Machine-learning estimates, not calculations

## Pm-3m TmMg(110) on Pnma LaGaO3(100)
ML-r2SCAN+rVV10 results
remark: this method failed a lab check: work of separation
separation work: 2.7 J/m²